Formula; Symmetry; Method; Electron effective mass m* [mₑ]
Cs3CdCl5; I4/mcm; ML-r2SCAN+rVV10; 0.56
MnNa4TeO3; R-3m; ML-r2SCAN+U; 3.3
sodium calcium lead chloride (Na2CaPbCl6); R3; ML-r2SCAN; 1.83
RhBr2Cl; Fddd; ML-r2SCAN+rVV10; 1.77
mercury tin bromide (Hg2SnBr6); P-1; ML-r2SCAN+rVV10; 0.69
bismuth zinc oxide (Bi2ZnO4); P42/mbc; ML-r2SCAN; 0.95
C11H12O5; P1; ML-r2SCAN+rVV10; 6.5
potassium molybdenum nitride (K3MoN3); Cmcm; ML-r2SCAN; 0.76